These calculated values have been blurred a little, so none is exact

1. hafnon, HfSiO4, nearest-neighbour configuration of Ti substituting for Hf and Si on the Hf sublattice: approximate HSE06 binding energy associated with Si_Hf(0) + Ti_Hf(0) → Si_Hf–Ti_Hf(0) 0.14 eV
2. Ag [Fm-3m], Pt migration by the vacancy mechanism, fcc, on Ag's site, paired with a vacancy of Ag: approximate r2SCAN long-range migration barrier (in all three dimensions) 1.01 eV
3. bulk 2H-WS2, interstitial Co atom in charge state 0, unpaired electrons: 1: approximate HSE06 activation energy for migration (within the (0 0 1) plane) 0.41 eV
4. zinc-blende CdTe, Br in interstitial configuration, q = +1: approximate r2SCAN activation energy for migration (in all three dimensions) 0.79 eV
5. 2H-WSe2, Mo on W's site next to N on Se's site: approximate HSE06 0/-1 level relative to the VBM -0.19 eV
6. wurtzite GaN [P63mc], magnesium at a gallium site next to a vacant nitrogen site: approximate HSE06 fixed-charge binding energy (q = 0) 0.87 eV
7. Ir, Sn_Ir with a neighbouring V_Ir, fcc: approximate r2SCAN long-range migration barrier (in all three dimensions) 3.23 eV
8. wurtzite ZnO [P63mc], F on the O site paired with Na substituting for Zn: approximate HSE06 (remark: a level of Na_Zn may be missing) reaction energy gain for F_O(+1) + Na_Zn(-1) → F_O–Na_Zn(0) 0.86 eV
9. α-Al2O3, nearest-neighbour pair of one Zn atom in place of a host Al atom and a vacancy on the Al sublattice: approximate HSE06 (remark: Zn_Al–v_Al can rearrange into a lower defect) thermodynamic -2/-3 level above the valence band 1.57 eV
10. TiO2 [P42/mnm], Ni(i) [+2], rutile, unpaired electrons: 2: approximate HSE06 (remark: By the program's test, r2SCAN's top is a crossing of two electronic states, and not a smooth saddle) diffusion barrier (along [0 0 1]) 0.98 eV
11. baddeleyite-type HfO2, Nb on Hf's site next to a vacancy of O: approximate HSE06 position of the +1/0 level above the VBM 3.43 eV
12. β-Ga2O3, Ti at a site normally held by Ga and Si occupying one Ga site side by side: approximate HSE06 energy lowering upon pairing, Si_Ga(+1) + Ti_Ga(+1) → Si_Ga–Ti_Ga(+2) -0.31 eV
13. SiC [F-43m], interstitial Al diffusion, 3C, charge +3: approximate r2SCAN migration barrier (in all three dimensions) 2.99 eV
14. C-type Y2O3, Y vacancy paired with an extra, interstitial H atom: approximate HSE06 -2/-4 level below the conduction band minimum 0.84 eV
15. ZrSiO4 [I41/amd], Cl in interstitial configuration in the +1 charge state, zircon-type: approximate r2SCAN migration barrier (along [0 0 1]) 0.3 eV
16. hexagonal BN, O_N-H_i complex: approximate HSE06 neutral binding energy 3.87 eV
17. hexagonal La2O3, vacancy-assisted Cl on O sites (with V_O) in the +3 charge state: approximate HSE06 (remark: The guest and the vacancy have formal charges of one sign, so they may repel, and be kept together only by the definition; In r2SCAN a form with the empty site further from the guest, or the host further rearranged, lies up to 0.2 eV below the lowest compact form) activation energy for migration (within the (0 0 1) plane) 0.8 eV
18. wurtzite AlN [P63mc], Ge on the Al sublattice paired with a single Ti atom replacing Al at nearest-neighbour distance: approximate HSE06 binding energy of the +1 complex 0.72 eV
19. Hf0.5Zr0.5O2 in hafnia's polar orthorhombic form, with Hf and Zr in alternate (001) planes, complex of a Mg_Hf substitution and a missing O atom: approximate HSE06 binding energy for Mg_Hf(-2) + v_O(+2) → Mg_Hf–v_O(0) 1.64 eV
20. monoclinic ZrO2, empty O lattice site as a nearest neighbour of the Ta-on-Zr substitution: approximate HSE06 complex binding energy, Ta_Zr(+1) + v_O(0) → Ta_Zr–v_O(+1) 0.12 eV
21. bixbyite In2O3, interstitial As atoms in charge state +3: approximate HSE06 diffusion barrier (in all three dimensions) 1.28 eV
22. crystalline InGaZnO4, with Ga and Zn ordered in rows, complex of a H_i interstitial and an extra, interstitial O atom: approximate HSE06 fixed-charge binding energy for H_i(+1) + O_i(0) → H_i–O_i(+1) 0.16 eV
23. 2H-MoS2 [P63/mmc], Ti at a Mo site: approximate HSE06 (-1/-2) level measured from the valence band maximum 0.9 eV
24. zinc-blende GaAs, one As atom in place of a host Ga atom in the first coordination shell of Sn substituting for Ga: approximate HSE06 thermodynamic charge transition level (+2/+1) from the valence band 0.7 eV